## NaTiZnTe₂As (R3), (022̄1) slab
ML-r2SCAN+rVV10 results
surface formation energy: 0.46 J m⁻²

## Ba₃MgZn (Pmc2₁), (001) slab
ML-r2SCAN+rVV10 results
surface formation energy: 0.42 J m⁻²

## Eu₃Sb₂S₈ (R3̄c), (101̄4) slab
ML-r2SCAN+rVV10 results
surface formation energy: 0.45 J m⁻²

## Rh2InSn (Fm-3m), (111) surface
ML-r2SCAN meta-GGA results
surface formation energy: 1.06 J m⁻²

## MgIn₂SiP₄ (I4̄2m), (110) slab
ML-r2SCAN meta-GGA results
surface formation energy: 0.83 J m⁻²

## Cu₃Re₅Bi₃PbW (P2₁/m), (001) slab
ML-r2SCAN meta-GGA results
surface formation energy: 0.13 J m⁻²

## Ba₂BiLuS₅ (Cmc2₁), (021) slab
ML-r2SCAN+rVV10 results
surface formation energy: 0.72 J m⁻²

## BaCaZn₃ (Cmcm), (130) slab
ML-r2SCAN meta-GGA results
surface formation energy: 0.58 J m⁻²

## Zr₆NiGe₂ (P6̄2m), (112̄1) slab
ML-r2SCAN meta-GGA results
surface formation energy: 1.81 J m⁻²

## CuIn₄Sb₄S (R3m), (112̄3) slab
ML-r2SCAN+rVV10 results
surface formation energy: 0.54 J m⁻²

## CsSbO₂ (C2/c), (010) slab
ML-r2SCAN meta-GGA results
surface formation energy: 0.12 J m⁻²

## Sc₃AgGa₂ (P4/mmm), (111) slab
ML-DFT (PBEsol) results
surface formation energy: 1.44 J m⁻²

## Ni₃VO₅ (P6₃/mmc), (101̄3) slab
ML-DFT (PBEsol) results
surface formation energy: 1.22 J m⁻²

## Bi₂AsSe₃ (P3m1), (0001) slab
ML-r2SCAN meta-GGA results
surface formation energy: 0.06 J m⁻²

## LiAgRe₂O₈ (I4̄), (121) slab
ML-r2SCAN meta-GGA results
surface formation energy: 0.25 J m⁻²

## MgIn₂GeO₆ (P2₁), (100) slab
ML-r2SCAN meta-GGA results
surface formation energy: 1.29 J m⁻²

## Al7GaFe8O24 (P63/mmc), (0001) surface
ML-r2SCAN+U results
surface formation energy: 1.54 J m⁻²

## orthorhombic perovskite potassium calcium trichloride, (121) slab
ML-r2SCAN+rVV10 results
surface formation energy: 0.39 J m⁻²

## La₂Zn₂N₃ (C2/m), (201̄) slab
ML-r2SCAN+rVV10 results
surface formation energy: 1.14 J m⁻²

## Mg2Zn3SeS4 (Cmc21), (110) surface
ML-r2SCAN meta-GGA results
surface formation energy: 0.50 J m⁻²

## Ca2Tc3O8 (Cmmm), (010) surface
ML-r2SCAN meta-GGA results
surface formation energy: 1.26 J m⁻²

## Pt₅Zn₂Al (P4/mmm), (001) slab
ML-r2SCAN meta-GGA results
surface formation energy: 1.80 J m⁻²

## PtBeI₆ (R3̄), (21̄1̄6) slab
ML-r2SCAN+rVV10 results
surface formation energy: 0.19 J m⁻²

## Mo3O2 (C2/m), (10-1) surface
ML-DFT-LDA results
surface formation energy: 2.00 J m⁻²

## Ca₆N₃ClF₂ (P3̄m1), (101̄0) slab
ML-r2SCAN meta-GGA results
surface formation energy: 0.89 J m⁻²

## Nb₁₅Co₇Ge₂B₁₆Os (R3̄m), (202̄5) slab
ML-r2SCAN meta-GGA results
surface formation energy: 2.92 J m⁻²

## TiWTc₂ (Fm3̄m), (331) slab
ML-r2SCAN meta-GGA results
surface formation energy: 3.43 J m⁻²

## Ba₂Ca₃Al₅Cr₅S₂₀ (Pc), (411) slab
ML-r2SCAN meta-GGA results
surface formation energy: 0.69 J m⁻²

## Sr₂SnTe₃ (C2/c), (201) slab
ML-r2SCAN+rVV10 results
surface formation energy: 0.41 J m⁻²

## Ba3Sr7Cr9As6N6O3 (I4/mmm), (107) surface
ML-r2SCAN meta-GGA results
surface formation energy: 1.00 J m⁻²

## Ca₄InBi₈Sb (P4̄m2), (001) slab
ML-r2SCAN+rVV10 results
surface formation energy: 0.51 J m⁻²

## Tm₁₁S₁₅ (C2/m), (001) slab
ML-r2SCAN meta-GGA results
surface formation energy: 0.67 J m⁻²